Estimated by a model fitted to DFT

Task: estimate the ML-r2SCAN+rVV10 result for the RbHoS2 (0001)/K2PdCl4 (100) interface.
Answer: interface separation energy 0.75 J/m²

Task: estimate the ML-r2SCAN+rVV10 result for Fd-3m MgCu2(111) on R-3m B13C2(0001).
Answer: interface separation energy 3.32 J/m²

Task: estimate the ML-r2SCAN+rVV10 result for the ScSi (010)/GeSe (001) interface (remark: this method failed a lab check: work of separation).
Answer: interface separation energy 1.42 J/m²

Q: What does ML-r2SCAN+rVV10 give for the baddeleyite-type HfO2 (001)/La (001) interface (remark: this method failed a lab check: a work of adhesion's change between two substrates)?
A: The work of interfacial separation per unit area is 2.16 J/m².

Task: estimate the ML-r2SCAN+rVV10 result for the Na3As (10-10)/YOF (0001) interface.
Answer: interface separation energy 0.31 J/m²

Task: estimate the ML-r2SCAN+rVV10 result for the MnPd (110)/MoN (10-11) interface.
Answer: interface separation energy 2.9 J/m²

Task: estimate the ML-r2SCAN+rVV10 result for the Ti-terminated Ti2SC (0001)/Sb (0001) interface (remark: this method has passed no lab check, and failed one on pairs that react).
Answer: work of interfacial separation per unit area 2.32 J/m²

Task: estimate the ML-r2SCAN+rVV10 result for the La2BiO2 (101)/LaRh2 (100) interface.
Answer: interface separation energy 2.12 J/m²

Task: estimate the ML-r2SCAN+rVV10 result for Fm-3m Co(100) on Pnma Sb2Se3(100) (remark: this method failed a lab check: work of separation).
Answer: interface separation energy 2.44 J/m²

Q: What does ML-r2SCAN+rVV10 give for the RhSi (110)/Pd (001) interface (remark: this method has passed no lab check, and failed one on pairs that react)?
A: The work of interfacial separation per unit area is 3.84 J/m².

Task: estimate the ML-r2SCAN+rVV10 result for the LaMg3 (110)/TiAlN2 (001) [rock salt (100)] interface.
Answer: interface separation energy 1.73 J/m²

Task: estimate the ML-r2SCAN+rVV10 result for Ag(111) on VN(110) (rock salt structure) (remark: this method has passed no lab check, and failed one on pairs that react).
Answer: work of interfacial separation per unit area 1.95 J/m²